# Output of a DFT surrogate for materials that may not exist (not first-principles results)

Task: estimate the ML-DFT (r2SCAN) result for a neutral O vacancy in cubic Bi3 O11 Ti3 [Pn-3] (in the oxygen-rich limit).
Answer: formation energy -0.13 eV

Task: estimate the ML-r²SCAN+rVV10 result for triclinic Au1 Cl2 H16 N2 O4 Si24 [P-1].
Answer: electron effective mass 2.10 m_e

Task: estimate the ML-DFT (r2SCAN) result for a neutral N vacancy in Ca2ZnH6N3F3 [P21] (N-rich).
Answer: formation energy 1.96 eV

Task: estimate the ML-DFT (r2SCAN) result for tetragonal Co1 Fe1 Pd2 V3 Zn1 [P4mm].
Answer: predicted band gap 0.00 eV

Q: What does ML-hybrid DFT (HSE06) give for Sb on W's site in ZrW2O8 [P-31c] (remark: further charges may be stable)?
A: The transition level above valence band (+1/0) is 1.17 eV.

Q: What does ML-DFT (r2SCAN) give for triclinic S26 Sr11 V6 [P-1]?
A: The hole mass is 5.3 m_e.

Task: estimate the ML-DFT (r2SCAN) result for amorphous Zn82Sn18 oxide (remark: a learned potential made the glass).
Answer: static dielectric constant 13.5

Task: estimate the ML-r²SCAN with HSE06 band edges result for K replacing Ba in cubic Ba2 Mo1 O6 Zn1 [Fm-3m] (remark: further charges may be stable).
Answer: transition level above valence band (0/-1) 0.68 eV